Compound	Theory	Remark	Result
PbSnO3/BaHf0.75Ti0.25O3 heterojunction, pseudomorphic on KTaO3(001)	an ML model of a dielectric-dependent hybrid + SOC	this method failed a lab check	valence band lineup (PbSnO3 measured from BaHf0.75Ti0.25O3) 0.70 eV
β-In0.5Ga1.5O3/β-Al1.25In0.25Ga0.5O3 on β-Al1.25In0.25Ga0.5O3(001)	an ML model of a dielectric-dependent hybrid + SOC	this method failed a lab check	valence band lineup (β-In0.5Ga1.5O3 measured from β-Al1.25In0.25Ga0.5O3) 0.39 eV
AgNbO3/BiAlO3 on BiScO3(001)	an ML model of a dielectric-dependent hybrid + SOC	this method failed a lab check	valence band lineup (AgNbO3 measured from BiAlO3) 0.25 eV
K0.5Na0.5TaO3/PbZr0.25Sn0.75O3 heterojunction, pseudomorphic on Ba0.5Sr0.5ZrO3(001)	an ML model of a dielectric-dependent hybrid + SOC	this method failed a lab check	valence band lineup (K0.5Na0.5TaO3 measured from PbZr0.25Sn0.75O3) -0.36 eV
PbZr0.75Ti0.25O3/NaNb0.75Sb0.25O3 heterojunction, pseudomorphic on BaTiO3(001)	an ML model of a dielectric-dependent hybrid + SOC	this method failed a lab check	valence band lineup (PbZr0.75Ti0.25O3 measured from NaNb0.75Sb0.25O3) 1.00 eV
YSc0.25In0.75O3/BaSnO3 on BaTiO3(001)	an ML model of a dielectric-dependent hybrid + SOC	this method failed a lab check	valence band lineup (YSc0.25In0.75O3 measured from BaSnO3) 0.67 eV
β-Al0.25In0.25Ga1.5O3/β-Al1.5In0.5O3 on β-Al1.5Ga0.5O3(010)	an ML model of a dielectric-dependent hybrid + SOC	this method failed a lab check	valence band lineup (β-Al0.25In0.25Ga1.5O3 measured from β-Al1.5In0.5O3) 0.27 eV
La0.5Bi0.5ScO3/Ba0.5Sr0.5Hf0.25Ti0.75O3 heterojunction, pseudomorphic on SrTiO3(001)	an ML model of a dielectric-dependent hybrid + SOC	this method failed a lab check	valence band lineup (La0.5Bi0.5ScO3 measured from Ba0.5Sr0.5Hf0.25Ti0.75O3) 1.01 eV
AgNbO3/Ba0.5Pb0.5TiO3 heterojunction, pseudomorphic on BiScO3(001)	an ML model of a dielectric-dependent hybrid + SOC	this method failed a lab check	valence band lineup (AgNbO3 measured from Ba0.5Pb0.5TiO3) 0.03 eV
LaLuO3/CaSnO3 heterojunction, pseudomorphic on BaZrO3(001)	an ML model of a dielectric-dependent hybrid + SOC	this method failed a lab check	valence band lineup (LaLuO3 measured from CaSnO3) 0.93 eV
SrTiO3/Sr0.5Pb0.5Sn0.5Ge0.5O3 heterojunction, pseudomorphic on LaGaO3(001)	an ML model of a dielectric-dependent hybrid + SOC	this method failed a lab check	valence band lineup (SrTiO3 measured from Sr0.5Pb0.5Sn0.5Ge0.5O3) -0.41 eV
β-(In0.125Ga0.875)2O3/β-(Al0.75In0.25)2O3 heterojunction, pseudomorphic on β-Al0.25Ga1.75O3(−201)	an ML model of a dielectric-dependent hybrid + SOC	this method failed a lab check	valence band lineup (β-In0.25Ga1.75O3 measured from β-Al1.5In0.5O3) 0.19 eV
LaScO3/KTaO3 heterojunction, pseudomorphic on Sr0.5Pb0.5Hf0.5Sn0.5O3(001)	an ML model of a dielectric-dependent hybrid + SOC	this method failed a lab check	valence band lineup (LaScO3 measured from KTaO3) -0.11 eV
La0.5Bi0.5Al0.5Lu0.5O3/PbTiO3 heterojunction, pseudomorphic on KTaO3(001)	an ML model of a dielectric-dependent hybrid + SOC	this method failed a lab check	valence band lineup (La0.5Bi0.5Al0.5Lu0.5O3 measured from PbTiO3) -0.35 eV
SrZr0.25Sn0.75O3/SrHfO3 on Sr0.5Pb0.5ZrO3(001)	an ML model of a dielectric-dependent hybrid + SOC	this method failed a lab check	valence band lineup (SrZr0.25Sn0.75O3 measured from SrHfO3) -0.06 eV
β-Al0.5In0.25Ga1.25O3/β-(Al0.25Ga0.75)2O3 heterojunction, pseudomorphic on β-Al1.25Ga0.75O3(001)	an ML model of a dielectric-dependent hybrid + SOC	this method failed a lab check	valence band lineup (β-Al0.5In0.25Ga1.25O3 measured from β-Al0.5Ga1.5O3) 0.11 eV
AgNbO3/SrSn0.25Ti0.75O3 on La0.5Bi0.5ScO3(001)	an ML model of a dielectric-dependent hybrid + SOC	this method failed a lab check	valence band lineup (AgNbO3 measured from SrSn0.25Ti0.75O3) 0.70 eV
β-Al0.25In0.5Ga1.25O3/β-Ga2O3 heterojunction, pseudomorphic on β-Ga2O3(−201)	an ML model of a dielectric-dependent hybrid + SOC	this method failed a lab check	valence band lineup (β-Al0.25In0.5Ga1.25O3 measured from β-Ga2O3) 0.37 eV
NaTaO3/SrZr0.25Ti0.75O3 heterojunction, pseudomorphic on KNbO3(001)	an ML model of a dielectric-dependent hybrid + SOC	this method failed a lab check	valence band lineup (NaTaO3 measured from SrZr0.25Ti0.75O3) -0.16 eV
Ba0.5Sr0.5Hf0.25Ti0.75O3/KTa0.5Sb0.5O3 heterojunction, pseudomorphic on PrScO3(001)	an ML model of a dielectric-dependent hybrid + SOC	this method failed a lab check	valence band lineup (Ba0.5Sr0.5Hf0.25Ti0.75O3 measured from KTa0.5Sb0.5O3) 0.54 eV
BiAlO3/NaTaO3 heterojunction, pseudomorphic on SrTiO3(001)	an ML model of a dielectric-dependent hybrid + SOC	this method failed a lab check	valence band lineup (BiAlO3 measured from NaTaO3) 0.89 eV
CaZr0.25Hf0.75O3/SrZr0.5Hf0.5O3 heterojunction, pseudomorphic on LaScO3(001)	an ML model of a dielectric-dependent hybrid + SOC	this method failed a lab check	valence band lineup (CaZr0.25Hf0.75O3 measured from SrZr0.5Hf0.5O3) 0.10 eV
β-Al0.25In0.5Ga1.25O3/β-(In0.25Ga0.75)2O3 heterojunction, pseudomorphic on β-Al0.5In0.25Ga1.25O3(001)	an ML model of a dielectric-dependent hybrid + SOC	this method failed a lab check	valence band lineup (β-Al0.25In0.5Ga1.25O3 measured from β-In0.5Ga1.5O3) 0.05 eV
β-(Al0.625Ga0.375)2O3/β-Ga2O3 heterojunction, pseudomorphic on β-Al1.5In0.5O3(001)	an ML model of a dielectric-dependent hybrid + SOC	this method failed a lab check	valence band lineup (β-Al1.25Ga0.75O3 measured from β-Ga2O3) -0.18 eV